# Values estimated by a neural network

| Compound | Space group | Theory | Remark | Result |
|---|---|---|---|---|
| La0.5Bi0.5Al0.75Sc0.25O3/BiAlO3 heterostructure, coherently strained to (001)-oriented LaAlO3 | - | an ML model of a dielectric-dependent hybrid+SOC | this method failed a lab check | conduction band lineup (BiAlO3 measured from La0.5Bi0.5Al0.75Sc0.25O3) -0.7 eV |
| Cu6GeWSe8 | P63mc | ML-r2SCANh | - | high-frequency dielectric constant 7.5 |
| Al1 Ga10 Zn1 Zr4 | P4mm | ML-DFT-PBEsol | - | shear modulus μ 77 GPa |
| Cl5 O1 Rb2 Re1 | Pm | ML-HSE06 with spin-orbit coupling where it matters, over all directions | - | m_e* 5 m0 |